Estimates for ideal, clean interfaces

{"formula": "Re(0001) bonded to Al-terminated Ti3AlC2(0001)", "xc": "ML-estimated r²SCAN+rVV10", "remark": "this method has passed no lab check, and failed one on pairs that react", "ideal work of separation [J m-2]": 4.16}
{"formula": "P63/mmc Tc(10-10) on P63mc AlN(11-20)", "xc": "ML-estimated r²SCAN+rVV10", "remark": "this method failed a lab check: work of separation", "ideal work of separation [J m-2]": 2.52}